ML-r²SCAN predicts that TmAgS2 (Pnma) has an electronic polarisability of 13.7 Å³ per formula unit.

ML-r2SCAN+U and HSE06 gives NiSi(PO4)2 (C2/m, monoclinic) an electronic polarisability of 11.4 Å³ per formula unit.

ML-r²SCAN predicts that magnesium pyroborate (P1, triclinic) has an electronic polarisability of 7.4 Å³ per formula unit.

ML-r2SCAN and r2SCAN+rVV10 predicts that GeSe (C2/c) has an electronic polarisability of 9.2 Å³ per formula unit.

ML-HSE gives weberite-type Na2ZnAlF7 an electronic polarisability of 7.4 Å³ per formula unit.

ML-r2SCAN and HSE06 predicts that GdMgCd3Te3Cl2O7 (C2/c, monoclinic) has an electronic polarisability of 39.7 Å³ per formula unit.

ML-HSE gives Ag3Sc(AsO4)2 (C2/m, monoclinic) an electronic polarisability of 22.1 Å³ per formula unit.

ML-r2SCAN and r2SCAN+rVV10 predicts that C32H18F4 (P-1, triclinic) has an electronic polarisability of 31.2 Å³ per formula unit.

ML-HSE gives Hf2CrWS3O7 (C2/m, monoclinic) an electronic polarisability of 31.3 Å³ per formula unit.

ML-r²SCAN predicts that LiMgZnInO4 (I-4m2, tetragonal) has an electronic polarisability of 9.8 Å³ per formula unit.

ML-r²SCAN gives Mg2Zn2As2O (R3m, rhombohedral) an electronic polarisability of 19.8 Å³ per formula unit.

ML-HSE gives CaZnFe24O38 (P1, triclinic) an electronic polarisability of 55.6 Å³ per formula unit.